Sr3MnGe2O6 (Fddd), at 300 K by ML-r²SCAN+U → lattice contribution to thermal conductivity in the isotopically pure limit 1.89 W/m-K
Si20As7Sb5Te68 glass by an ML model of a learned potential → mass per unit volume 4.82 g cm⁻³
β-AlGaO3/β-Al0.75In0.25GaO3 heterostructure on β-Al1.5In0.5O3(001) by an ML model of a dielectric-dependent hybrid+SOC (remark: this method failed a lab check) → band offset VBM(first layer) − VBM(second layer) -0.07 eV
ordered Cd0.8Zn0.2Se (P-1, #2) by ML-r²SCAN → electron effective mass 0.115 m₀
Ge5Si22Sb12Te17Se44 glass by an ML model of a learned potential → mass per unit volume 4.02 g cm⁻³
amorphous Si68Co24Ba8 oxynitride with 19% N by ML-r²SCAN+rVV10 (remark: a learned potential made the glass) → Young's modulus 83 GPa
GaAsSb (Sb fraction 0.5625)/InAlAs (In fraction 0.5625) heterostructure on GaSb(001) by ML-HSE06+SOC (remark: this method failed a lab check) → band offset VBM(first layer) − VBM(second layer) 0.57 eV
Al2TeSeS (Cc, #9), 300 K by ML-r²SCAN+rVV10 → lattice contribution to thermal conductivity in the isotopically pure limit 5.5 W/m-K
orthorhombic SrSn (010) on top of hexagonal PbI2 (0001) [4H polytype] by ML-r²SCAN+rVV10 with HSE06 band edges (remark: this method failed a lab check) → Schottky barrier to the conduction band -0.45 eV
BaCaTi2O6 (Fm-3m) by ML-DD-r²SCANH with spin-orbit coupling → predicted bandgap energy 3.61 eV
DyLu2O4I (P4/mmm, #123) by ML-r²SCAN → static k value 15.3
Al(OH)2I·2H2O (C2/c, #15), (100) surface, from the bulk band edges by ML-HSE06 → ionization energy 6.59 eV
Ti5Sn3 on Ga2AsSb(001) by ML-r²SCAN with HSE06 band edges (remark: this method failed a lab check) → Schottky barrier to the conduction band 0.13 eV
hexagonal La (0001) on top of SnSe (010) [Cmcm] by ML-r²SCAN+rVV10 with HSE06 band edges (remark: this method failed a lab check) → Schottky barrier to the conduction band -0.09 eV
MgSe0.75Te0.25/In0.3125Al0.6875As on GaAs(001) by ML-HSE06+SOC (remark: this method failed a lab check) → band offset CBM(second layer) − CBM(first layer) 0.00 eV
FrCu3Nb4 (P4/mmm, #123), (001) surface by ML-r²SCAN+rVV10 → work function Φ 1.87 eV